Estimated by a model fitted to DFT

orthorhombic Ag2BaSnSe4(010)/trigonal CaCd2Sb2(0001) / surrogate r2SCAN+rVV10 / W_sep: 0.36 J/m^2
cubic ThN(100)/hexagonal Ti3Se4(10-10) / surrogate r2SCAN+rVV10 / W_sep: 1.62 J/m^2
cubic Si(100)/zircon-type NbBO4(110) / surrogate r2SCAN+rVV10 / W_sep: 1.31 J/m^2
rock-salt ThSe(100)/chalcopyrite CuInTe2(001) / surrogate r2SCAN+rVV10 (remark: this method failed a lab check: work of separation) / W_sep: 1.25 J/m^2
Fm-3m InTe(111) on Pm-3m Ni3Ge(111) / surrogate r2SCAN+rVV10 / W_sep: 1.92 J/m^2
cubic RuAl(100)/pyrite-type RuTe2(100) / surrogate r2SCAN+rVV10 (remark: this method failed a lab check: work of separation) / W_sep: 3.08 J/m^2
rocksaline MgMoN2(0001)/tetragonal NiSi3P4(102) / surrogate r2SCAN+rVV10 / W_sep: 1.83 J/m^2
cubic TmAu(110)/cementite-type Cr3C(001) / surrogate r2SCAN+rVV10 / W_sep: 3.37 J/m^2